Machine-learning estimates, not calculations

surrogate DFT-HSE06 predicts that vacancy-assisted diffusion of substitutional Br on O sites in corundum Al2O3 (space group R-3c, No. 167) (singly negative) has a migration barrier of 5.07 eV.
estimated DFT-r2SCAN predicts that Te diffusing interstitially in AlAs (doubly positive) has a migration barrier of 1.36 eV.
estimated DFT-HSE06 predicts that C diffusing interstitially in α-quartz GeO2 (space group P3121, No. 152) (doubly negative) has a migration barrier of 2.04 eV.
surrogate DFT-r2SCAN predicts that Si diffusing interstitially in zinc-blende ZnS (space group F-43m, No. 216) (doubly positive) has a migration barrier of 0.9 eV.
ML-predicted DFT-r2SCAN predicts that Cr diffusing interstitially in bixbyite In2O3 (space group Ia-3, No. 206) (doubly positive) has a migration barrier of 1.1 eV.
surrogate DFT-HSE06 predicts that Bi diffusing interstitially in diamond-cubic C (space group Fd-3m, No. 227) (triply positive) has a migration barrier of 5.8 eV.
ML-estimated DFT-r2SCAN predicts that Br diffusing interstitially in bixbyite Sc2O3 (space group Ia-3, No. 206) (singly negative) has a migration barrier of 1.66 eV.
ML-predicted DFT-r2SCAN predicts that Te migration by the interstitial mechanism in TiO2 (space group I41/amd) (anatase, charge +2) has a migration barrier of 1.19 eV.
ML-DFT-r2SCAN gives Se migration by the interstitial mechanism in ZrO2 (space group P21/c) (monoclinic, charge +4) a migration barrier of 2.67 eV.
surrogate DFT-HSE06 predicts that Br diffusing interstitially in ZnSe (singly negative) has a migration barrier of 0.88 eV.